La$_{2}$PtAu intermetallic (P4/mmm) | ML-r²SCAN | estimated band gap: 0.00 eV
BiSb$_{4}$Te$_{2}$ (R$\bar{3}$m) | ML-r²SCAN | formation energy: -0.06 eV/atom
NdBO$_{2}$Te (I4mm) | ML-r²SCAN | mean electron effective mass: 1.13 m_e
In$_{3}$GaTe$_{3}$Se$_{4}$ (P$\bar{1}$), at 300 K | ML-r2SCAN+rVV10 | isotopically pure lattice thermal conductivity: 1.36 W/(m K)
P6$_{3}$/mmc Os(0001) contact to P2$_{1}$/m V$_{2}$O$_{5}$(001) | ML-r2SCAN+rVV10 with HSE06 band edges (remark: this method failed a lab check) | electron barrier: 0.27 eV
KLa5N2Br10 (P21/c) | ML-r²SCAN | electronic permittivity by r2SCAN: 4.10
a-Y-Si-La-O-N (cation ratio Y:Si:La = 56:29:15, N/(N+O) = 0.22) | ML-r²SCAN (remark: a learned potential made the glass) | formation energy: -3.07 eV/atom
Pnma Pt$_{3}$Ge$_{2}$(100) contact to P6$_{3}$mc ZnS(10$\bar{1}$0) [4H polytype] | ML-r2SCAN+rVV10 with HSE06 band edges (remark: this method failed a lab check) | electron barrier: 1.82 eV
LaAl$_{x}$Sc$_{1-x}$O$_{3}$ (x = 0.25)/SrSn$_{x}$Ti$_{1-x}$O$_{3}$ (x = 0.25) interface on a (001) SrHfO$_{3}$ substrate | an ML model of a dielectric-dependent hybrid + SOC (remark: this method failed a lab check) | hole barrier from the first layer into the second: -0.19 eV
K3NaHf2S6 (C2/m), interstitial K, in the growth that favours it most | ML-r2SCAN+rVV10 with HSE06 band edges (remark: further charges may be stable) | formation energy with Fermi level in mid gap: 1.16 eV
Fm$\bar{3}$m PrH$_{2}$(110)/C2/m BiSe$_{2}$(100) junction | ML-r2SCAN+rVV10 (remark: this method failed a lab check) | work of separation: 2.05 J/m²
sodium thulium molybdenum sulfide (NaTmMo$_{2}$S$_{8}$) (P4/nnc), (100) slab | ML-r²SCAN (remark: 4f levels left out) | ionization energy: 6.22 eV